Approximate values: calculated results with some random noise added.

With exchange and correlation described by approximate r2SCAN meta-GGA, the migration barrier ΔE_m in all three dimensions (upper limit) for migration of the Ca interstitial in monoclinic ZrO2 (P21/c, q = +2) is about 2.54 eV.
This section concerns Ar migration by the interstitial mechanism in GeO2 (P42/mnm, rutile, charge 0), whose migration barrier ΔE_m in all three dimensions (upper limit) in approximate r2SCAN meta-GGA is about 1.47 eV.
Question: For migration of the Be interstitial in polar orthorhombic HfO2 (Pca21, q = +2), what is the upper bound on the migration barrier in the (0 1 0) plane in approximate r2SCAN meta-GGA? Answer: 1.6 eV.
For the migration barrier ΔE_m in all three dimensions (upper limit) for migration of the Br interstitial in monoclinic HfO2 (P21/c, q = -1) (remark: The r2SCAN search in 240 sites also met a path whose top is at only about 1.2 eV), the approximate r2SCAN meta-GGA value is about 2.82 eV.
Our approximate r2SCAN meta-GGA estimate of the migration barrier ΔE_m in all three dimensions (upper limit) for migration of the Zn interstitial in GaN (q = +2) is 1.2 eV.
According to approximate r2SCAN meta-GGA, the migration barrier ΔE_m in all three dimensions (upper limit) for diffusion of the Fe_{Y}-V_{Y} complex in rhombohedral YOF (R-3m, q = -3, unpaired electrons: 5) equals about 3.8 eV.
We report the approximate r2SCAN meta-GGA migration barrier ΔE_m in all three dimensions (upper limit) for migration of the Mg interstitial in ordered ferroelectric HfZrO4 (Pc, q = +2) as about 3.38 eV.
When migration of the Be interstitial in AlN (q = +2) (remark: The lowest form's or the saddle's largest moves, in the smaller cell and then in HSE06, add up to over 0.8 Å, so HSE06's value is less sure) is treated with approximate r2SCAN meta-GGA, the migration barrier ΔE_m in all three dimensions (upper limit) is about 1.82 eV.
